# Machine-learning estimates for possibly hypothetical materials (not first-principles results)

[ML-DFT-HSE06] YCrP2O8(10-13) surface in P-3m1, from the bulk band edges: ionization potential (IP) = 8.46 eV
[ML-HSE06+SOC] Zn0.375Cd0.625Se/Al0.3125Ga0.6875As0.75Sb0.25 on Al0.875Ga0.125As(110) (remark: this method failed a lab check): E_v(Zn0.375Cd0.625Se) - E_v(Al0.3125Ga0.6875As0.75Sb0.25) = -0.96 eV
[ML-r2SCAN+rVV10] CoFe8(3-2-12) surface in R3: surface energy per unit area = 2.95 J/m2
[ML-r2SCAN+rVV10 with HSE06 band edges] ZrC (100) on top of GaF3 (01-12) (remark: this method failed a lab check): E_c − E_F at the interface = 0.58 eV
[ML-r2SCAN, quasi-harmonic to first order] CuMnSe in C2/m: mean linear thermal expansion coefficient at 300 K from r2SCAN = 19.0 ppm/°C
[ML-DFT-r2SCAN] Ba2K2Te3(11-20) surface in R-3m: surface energy per unit area = 0.34 J/m2
[ML-DFT-HSE06] HgSnThK2Te8 in P-1: predicted band-gap energy = 1.06 eV
[ML-r2SCAN with HSE06's shift] a-As0.57Hf0.32Se0.11 (remark: a learned potential made the glass; this method failed a lab check): predicted Tauc band gap = 2.02 eV
[ML-r2SCAN+rVV10] a-P0.92Zr0.08Ox (remark: a learned potential made the glass): tensile modulus = 59 GPa
[ML-DFT-r2SCAN] a-SiO2/(Ta,Ac)O_x/a-HfO2 (Ta:Ac = 75:25 in the interlayer) (remark: a learned potential made the glass; this method failed a lab check; the HfO2 is largely crystalline): ΔVt = -0.271 V
[ML-DFT-r2SCAN] Mg17Sr2 in R-3m: bulk resistivity at room temperature = 18.9 μΩ-cm
[ML-r2SCANh] AlTi4SbO12 in Fdd2: formation energy per atom = -2.98 eV per atom
[ML-r2SCAN+rVV10] Sn2Ag3Sb in P6_3/mmc: formation energy per atom = 0.10 eV per atom
[ML-DFT-r2SCAN] ReHfSr2N5 in Pnma (remark: without LO-TO splitting): highest phonon wavenumber at q = 0 (without LO–TO splitting) = 973 cm⁻¹
[ML-DFT-r2SCAN] GeRhS in P2_1/c (remark: without LO-TO splitting): highest phonon wavenumber at q = 0 (without LO–TO splitting) = 407 cm⁻¹
[ML-r2SCAN+rVV10] amorphous Zr59Nb41 oxide (remark: a learned potential made the glass): tensile modulus = 111 GPa
[ML-DFT-r2SCAN] Ag3TaTe2Se2 in Pnna: shear modulus G = 8.3 GPa
[ML-DFT-r2SCAN] LaGa2 on GaN(000-1): energy per unit interface area = 1.12 J/m2
[ML-DFT-r2SCAN] a-SiO2/(Ga,Nd)O_x/a-HfO2 (Ga:Nd = 50:50 in the interlayer) (remark: a learned potential made the glass; this method failed a lab check; the HfO2 is largely crystalline): ΔVt = -0.307 V
[ML-r2SCAN+rVV10] CaSe in P6_3mc: mean linear CTE at 300 K = 6.6 ppm/°C
[ML-r2SCAN with HSE06 band edges] GdSi on 6H-SiC(0001) (remark: this method failed a lab check; 4f levels left out): E_c − E_F at the interface = 0.75 eV
[ML-DFT-r2SCAN] Cd2SeTe (001) covered by Ti: energy per unit interface area = -0.58 J/m2
[ML-r2SCAN+rVV10] MoSe3SBr in P-1: formation energy per atom = -0.48 eV per atom
[ML-r2SCAN+rVV10] bilayer ScHCl (remark: this method failed a lab check): work of separation W_sep = 0.232 J/m2